Q: What does ML-r²SCAN with HSE06 band edges give for a Ti_Nb center in Nb2Pd3Se8 [Pbam, orthorhombic] (in the growth that favours it most) (remark: further charges may be stable)?
A: The formation energy with Fermi level in mid gap is 0.39 eV.

Q: What does an ML model of the study of a defect (r²SCAN, against HSE06's band edges) give for an O_P center in MgP2 [Pna21, orthorhombic] (remark: further charges may be stable)?
A: The defect's formation energy in mid-gap, under the growth that favours it is 2.89 eV.

Q: What does ML-r²SCAN with HSE06 band edges give for Sb vacancy in AgNiSbS3 [P212121] (in the growth that favours it most) (remark: further charges may be stable)?
A: The formation energy with Fermi level in mid gap is 1.70 eV.

Task: estimate the ML-r²SCAN with HSE06 band edges result for a C_As center in RhAs2 [P21/c, monoclinic] (in the growth that favours it most) (remark: further charges may be stable).
Answer: formation energy with Fermi level in mid gap 3.43 eV

Q: What does ML-r²SCAN with HSE06 band edges give for a Co_Mg center in MgIn2S4 [Fd-3m, cubic] (in the growth that favours it most) (remark: further charges may be stable)?
A: The formation energy with Fermi level in mid gap is 0.12 eV.

Q: What does ML-r²SCAN with HSE06 band edges give for a Sb_O center in tri-alpha-PbO2-type ZnTa2O6 (in the growth that favours it most) (remark: further charges may be stable)?
A: The formation energy with Fermi level in mid gap is 1.83 eV.

Q: What does an ML model of the study of a defect (r²SCAN+rVV10, against HSE06's band edges) give for a H_i center in Be2ZnSe3 [Cc, monoclinic] (remark: further charges may be stable)?
A: The defect's formation energy in mid-gap, under the growth that favours it is 2.16 eV.

Task: estimate the ML-r²SCAN with HSE06 band edges result for O vacancy in La2O2Te [P-3m1] (in the growth that favours it most) (remark: further charges may be stable).
Answer: formation energy with Fermi level in mid gap -0.14 eV

Q: What does an ML model of the study of a defect (r²SCAN, against HSE06's band edges) give for interstitial Br in BiTaO4 [P-1] (remark: further charges may be stable)?
A: The defect's formation energy in mid-gap, under the growth that favours it is 4.03 eV.

Task: estimate the ML-r²SCAN+rVV10 with HSE06 band edges result for P on As's site in GaAl4As5 [Imm2] (in the growth that favours it most) (remark: further charges may be stable).
Answer: formation energy with Fermi level in mid gap 0.12 eV

Task: estimate the ML-r²SCAN+rVV10 with HSE06 band edges result for a Sn_Te center in ScSb3Te6 [R-3m, rhombohedral] (in the growth that favours it most) (remark: further charges may be stable).
Answer: formation energy with Fermi level in mid gap 1.08 eV

Q: What does ML-r²SCAN with HSE06 band edges give for a V_Ru center in HfRuZn4 [F-43m, cubic] (in the growth that favours it most) (remark: further charges may be stable)?
A: The formation energy with Fermi level in mid gap is 1.45 eV.

Q: What does an ML model of the study of a defect (r²SCAN, against HSE06's band edges) give for a Li_i center in ScSe2 [C2/m, monoclinic] (remark: further charges may be stable)?
A: The defect's formation energy in mid-gap, under the growth that favours it is 0.35 eV.

Task: estimate the ML-r²SCAN with HSE06 band edges result for N on O's site in BaTe4O9 [C2/c] (in the growth that favours it most) (remark: further charges may be stable).
Answer: formation energy with Fermi level in mid gap 2.93 eV

Task: estimate the ML-r²SCAN with HSE06 band edges result for a V_S center in AgGaS2 [I-42d, tetragonal] (in the growth that favours it most) (remark: further charges may be stable).
Answer: formation energy with Fermi level in mid gap 1.60 eV

Q: What does ML-r²SCAN with HSE06 band edges give for a Ca_i center in CaZn7O8 [P3m1, trigonal] (in the growth that favours it most) (remark: further charges may be stable)?
A: The formation energy with Fermi level in mid gap is 0.66 eV.

Q: What does an ML model of the study of a defect (r²SCAN, against HSE06's band edges) give for a Mn_i center in CaTiO3 [Pnma, orthorhombic] (remark: further charges may be stable)?
A: The defect's formation energy in mid-gap, under the growth that favours it is -0.70 eV.

Q: What does ML-r²SCAN with HSE06 band edges give for a V_Ba center in Ba2CO4 [I4/mmm, tetragonal] (in the growth that favours it most) (remark: further charges may be stable)?
A: The formation energy with Fermi level in mid gap is -0.15 eV.

Q: What does ML-r²SCAN with HSE06 band edges give for a Sr_Mg center in Mg7Zr(BO3)6 [C2, monoclinic] (in the growth that favours it most) (remark: further charges may be stable)?
A: The formation energy with Fermi level in mid gap is 1.48 eV.

Task: estimate the ML model of the study of a defect (r²SCAN, against HSE06's band edges, with one trapped carrier's self-interaction removed) result for a P_Ge center in GaGeO3 [P-31m, trigonal] (remark: further charges may be stable).
Answer: defect's formation energy in mid-gap, under the growth that favours it 0.12 eV

Q: What does ML-r²SCAN+rVV10 with HSE06 band edges give for a Ce_Hg center in MgHg3S4 [P-43m, cubic] (in the growth that favours it most) (remark: further charges may be stable)?
A: The formation energy with Fermi level in mid gap is 0.92 eV.

Task: estimate the ML-r²SCAN with HSE06 band edges result for a V_Te center in Cu2CdSnTe3S [Cm, monoclinic] (in the growth that favours it most) (remark: further charges may be stable).
Answer: formation energy with Fermi level in mid gap 1.40 eV

Q: What does ML-r²SCAN with HSE06 band edges give for a Mo_As center in CoAs3 [Im-3, cubic] (in the growth that favours it most) (remark: further charges may be stable)?
A: The formation energy with Fermi level in mid gap is 2.87 eV.

Task: estimate the ML-r²SCAN with HSE06 band edges result for a Rh_Mg center in Mg3BN3 [P4/mmm, tetragonal] (in the growth that favours it most) (remark: further charges may be stable).
Answer: formation energy with Fermi level in mid gap 1.95 eV

Q: What does ML-r²SCAN with HSE06 band edges give for Ge vacancy in MgGeSb2 [I-42d] (in the growth that favours it most) (remark: further charges may be stable)?
A: The formation energy with Fermi level in mid gap is 1.45 eV.

Q: What does ML-r²SCAN with HSE06 band edges give for a Ra_Si center in RaSiO3 [P63/mmc, hexagonal] (in the growth that favours it most) (remark: further charges may be stable)?
A: The formation energy with Fermi level in mid gap is 5.22 eV.

Task: estimate the ML-r²SCAN with HSE06 band edges result for a Pb_Bi center in alpha-Bi2Mo3O12 (in the growth that favours it most) (remark: further charges may be stable).
Answer: formation energy with Fermi level in mid gap 0.64 eV

Q: What does ML-r²SCAN with HSE06 band edges give for Al on Ge's site in CaGe2O5 [Pbam] (in the growth that favours it most) (remark: further charges may be stable)?
A: The formation energy with Fermi level in mid gap is 0.53 eV.

Task: estimate the ML-r²SCAN with HSE06 band edges result for Li on Na's site in NaTbO2 [I41/amd] (in the growth that favours it most) (remark: further charges may be stable).
Answer: formation energy with Fermi level in mid gap 0.38 eV

Q: What does ML-r²SCAN with HSE06 band edges give for a Nd_Ba center in BaSrO3 [Cm, monoclinic] (in the growth that favours it most) (remark: further charges may be stable)?
A: The formation energy with Fermi level in mid gap is 0.05 eV.

Task: estimate the ML-r²SCAN with HSE06 band edges result for Al on Zn's site in BaCe2ZnS5 [I4/mcm] (in the growth that favours it most) (remark: further charges may be stable).
Answer: formation energy with Fermi level in mid gap -0.19 eV

Task: estimate the ML-r²SCAN with HSE06 band edges result for a K_Ba center in BaCd2Si2O7 [Cmcm, orthorhombic] (in the growth that favours it most) (remark: further charges may be stable).
Answer: formation energy with Fermi level in mid gap 0.55 eV